Estimates for ideal, clean interfaces

cubic CdSe(110) on chalcopyrite CuAlTe2(110) / ML-estimated r²SCAN+rVV10 / separation work: 1.02 J/m²
Fm-3m Cu(110) on Fm-3m LiH(100) / ML-estimated r²SCAN+rVV10 (remark: this method failed a lab check: work of separation) / separation work: 1.26 J/m²
cubic RuAl(110) on orthorhombic NiFe2O4(100) [spinel (110)] / ML-estimated r²SCAN+rVV10 (remark: this method failed a lab check: work of separation) / separation work: 2.17 J/m²
rhombohedral PdCoO2(0001) on hexagonal MoTe2(0001) / ML-estimated r²SCAN+rVV10 (remark: this method failed a lab check: work of separation) / separation work: 2.27 J/m²
Cd(0001) on KBr(110) (rock salt structure) / ML-estimated r²SCAN+rVV10 (remark: this method failed a lab check: a work of adhesion's change between two substrates) / ideal work of separation (W_sep): 0.32 J/m²
fcc Al(100) on hexagonal TiSe(10-10) / ML-estimated r²SCAN+rVV10 / separation work: 0.93 J/m²
cubic Nb3Pt(110) on monoclinic CuAl(001) / ML-estimated r²SCAN+rVV10 / separation work: 3.83 J/m²
CrB-type TaB(001) on cubic BaZrO3(100) / ML-estimated r²SCAN+rVV10 (remark: this method failed a lab check: work of separation) / separation work: 2.56 J/m²